Estimates, from a fitted model

# ML-estimated minimum direct gap [electron-volts]; ML-estimated energy gap [electron-volts]; ML-estimated melting point [K]; ML-estimated thermal conductivity [W/(m K)]
Ag0.2Cu0.8InGeTe4 is 0.87 0.72 890 1.4
Ba0.97In0.03S is 3.53 3.6 2200 3.0
CrAg3Se4 (P-43m) is 1.05 0.77 920 0.69
La0.96Bi1.04S3 is 1.29 1.0 1400 0.70
Eu2.5Sr0.5Ag2Sn2S8 is 2.20 2.1 1300 0.75
Al4 Cu2 Mn3 S8 Te6 is 1.15 1.1 1100 1.4
Si1 Sn1 Te3 is 0.83 0.73 840 1.3
Si0.084Ge0.8732Sn0.0178Pb0.025 is 0.56 0.52 910 5.0